Estimates, from a fitted model

Each compound, then its ML-estimated relative permittivity
Cs6Sb4PbCl20, 12.4
P6_3cm HoZnO3, 12.0
RbEuCl3, 6.3
Tb6Mg3Mn4Ni3Te22, 21.0
LiCoP2O7, 7.4
ZnH6C2O7, 5.1
Pr3Sm5Ru2O16, 22.3
Cs2NaSbO4, 8.7
Al0.98Fe0.02HO2, 8.6
Fm-3m RbI0.95F0.05, 4.91
GdCoO3, 18.2
AgGeN, 12.1
O15Sb2Sr5Ta2, 21.9
Sr2EuNbO6, 31.5
AgHSO4, 8.3
Ba2Ta2TeO10, 18.5